Surrogate-model predictions

1. Li2S(110) [Fm-3m] covered by RbF(100) [Fm-3m]: ML-estimated r²SCAN+rVV10 work of separation 0.48 J/m2
2. Fm-3m Pd(100) on C2/m Nb6C5(110): ML-estimated r²SCAN+rVV10 work of separation 4.03 J/m2